Rough figures, taken from calculations and perturbed at random

{"formula": "GaN", "sg": "P63mc", "case": "Sn migration by the interstitial mechanism, wurtzite, charge +4", "xc": "approximate hybrid DFT (HSE06)", "remark": "In r2SCAN a form with the displaced host atom further from the guest, or the host further rearranged, lies up to 0.5 eV below the lowest compact form", "Em in the (0 0 1) plane [eV]": 1.74}
{"formula": "alpha-quartz germanium dioxide", "case": "Al substituting for Ge neighboring an O-site vacancy (AlGe–VO)", "xc": "approximate hybrid DFT (HSE06)", "remark": "a lower state of Al_Ge–v_O(+2) may be missing", "E(2+/+) - E_VBM [eV]": 0.62}
{"formula": "sapphire (alumina)", "case": "Ge substituting for Al neighboring Si substituting for Al (GeAl–SiAl)", "xc": "approximate hybrid DFT (HSE06)", "E_CBM - E(2+/0) [eV]": 3.46}
{"formula": "4H-silicon carbide", "case": "C on the Si site neighboring Ga substituting for Si (CSi–GaSi)", "xc": "approximate hybrid DFT (HSE06)", "association energy (neutral pair from neutral constituents, energy cost of separating the pair) [eV]": 0.51}
{"formula": "monoclinic zirconia", "sg": "P2_1/c, #14", "case": "Cl substituting for O neighboring an O-site vacancy (ClO–VO)", "xc": "approximate hybrid DFT (HSE06)", "E(2+/+) - E_VBM [eV]": 3.63}
{"formula": "ordered Hf0.5Zr0.5O2", "sg": "Pc, #7", "case": "La substituting for Hf neighboring La substituting for Hf (LaHf–LaHf), ordered alloy", "xc": "approximate hybrid DFT (HSE06)", "remark": "the host may rearrange around La_Hf–La_Hf(+2); the host may rearrange around La_Hf–La_Hf(0); La_Hf–La_Hf can rearrange into a lower defect", "E(2+/0) - E_VBM [eV]": 0.43}
{"formula": "β-Si3N4", "sg": "P63/m", "case": "C on Si's site next to Ge on Si's site", "xc": "approximate hybrid DFT (HSE06)", "remark": "the host may rearrange around C_Si–Ge_Si(-4); some electrons of C_Si–Ge_Si(-4) may be the host's own; C_Si–Ge_Si(-4) may not be converged", "association energy (C_Si^{2-} + Ge_Si^{2-} → (C_Si–Ge_Si)^{4-}, energy cost of separating the pair) [eV]": -0.59}
{"formula": "InP (indium phosphide)", "case": "migration of the Pt interstitial, neutral charge state", "xc": "approximate hybrid DFT (HSE06)", "migration barrier for 3D percolation [eV]": 0.93}